At the ML-DFT-r2SCAN level, TmAuAl [Pnma, orthorhombic] shows a plasma frequency of 3.83 eV. According to ML-r2SCANh, NaTiOBr3 [P2_1, monoclinic] has an electronic permittivity of 3.59. At the ML-r2SCAN with HSE06's shift level, amorphous Zr59La26Hf15 oxynitride with 48% N (remark: a learned potential made the glass; this method failed a lab check) shows an estimated Tauc gap of 3.07 eV. According to ML-r2SCAN+rVV10, amorphous (SiO2)0.601(B2O3)0.147(MgO)0.172(Al2O3)0.08 (remark: a learned potential made the glass) has a density of 2.33 g/cm³. At the ML-DFT-r2SCAN level, amorphous (Ta2O5)0.418(SiO2)0.326(CaO)0.255 (remark: a learned potential made the glass) shows a static dielectric constant of 13.1. At the ML-r2SCAN+rVV10 level, Cu(001) on RhSi(001) (FeSi structure) (remark: this method failed a lab check) shows a work of separation of 2.98 J/m². According to ML-r2SCAN+rVV10, Y(0001) on ScN(001) (rock salt structure) (remark: this method failed a lab check) has a work of separation of 1.71 J/m². According to ML-HSE06 + SOC, the InAsP (37.5% P)/Al0.8125Ga0.1875As0.8125Sb0.1875 heterojunction on InP(110) (remark: this method failed a lab check) has an electron barrier from the first layer into the second of 0.78 eV.